Output of a DFT surrogate for known or invented materials.

| crystal | space group | theory | volume [Å³ per atom] |
|---|---|---|---|
| Nb(O2)F5 | Imm2 | ML-r²SCAN+rVV10 | 16 |
| ZrTi2O5 | Immm, #71 | ML-r²SCAN+U | 12 |
| Sb2GaBiBr6 | R3, #146 | ML-r²SCAN+rVV10 | 36 |
| Fe2AuRh3O8 | R3m, #160 | ML-r2SCAN meta-GGA | 12 |
| Be30H40O2 | C2 | ML-r²SCAN+rVV10 | 7.7 |
| Sc4As2Se3 | P-6m2, #187 | ML-r²SCAN+rVV10 | 22 |
| Ir5Ge | C2/m, #12 | ML-r²SCAN+rVV10 | 14 |
| Ba2Cu3Ga | P6_3/mmc, #194 | ML-r2SCAN meta-GGA | 24 |